Estimates, from a fitted model

ML-estimated optical refractive index:
PrH5SeN2O7F4 is 1.6
BaLaHI3Br is 2.1
Sr2CdCl6 is 1.7
Na6Sm3I3W2O10 is 2.0
Ca2MgV2H4O10 is 1.8
Ge3In2(CO4)3 is 1.7
I2O7 is 2.0
InHg4As0.7Br5.3 is 2.3
NaCdCl3(H2O)2 is 1.6
SbHF6 is 1.4
Si0.97Ge0.03O2 is 1.5
C5H2N2O6S is 1.7
hexagonal Zn0.0028Mg0.0322Zr0.035Ga0.93N (space group P63mc) is 2.3
KSr4MgIn2F17 is 1.4
rhombohedral Cs2Zr3OF12 (space group R-3m) is 1.5
NaAuC2N2 is 1.8